Estimates for ideal, clean interfaces

{"compound": "I-42d SiO2(001) on P2/c MgWO4(010)", "method": "ML-r2SCAN+rVV10", "work per unit area to separate the interface into two free surfaces [J m-2]": 1.8}
{"compound": "hexagonal NbAu2(10-11)/orthorhombic CdP2(100)", "method": "ML-r2SCAN+rVV10", "remark": "this method failed a lab check: work of separation", "work per unit area to separate the interface into two free surfaces [J m-2]": 1.6}
{"compound": "R-3 ZnTiO3(10-14) on F-43m TiNiSn(110)", "method": "ML-r2SCAN+rVV10", "work per unit area to separate the interface into two free surfaces [J m-2]": 1.6}
{"compound": "trigonal Ag2F(01-11)/hexagonal Ti2InN(0001)", "method": "ML-r2SCAN+rVV10", "work per unit area to separate the interface into two free surfaces [J m-2]": 4}